# Output of a DFT surrogate for possibly hypothetical materials (not simulated directly)

When the (10-10) surface of ScInO₃ (space group No. 194) is calculated with ML-r²SCAN, the IP is 5.88 eV.

We ran ML-r²SCAN on the Mg–Os antisite pair in OsMg₂Li₃O₆ (space group No. 12) (charge: 0) and found that its E_f (close antisite pair) is 2.22 eV.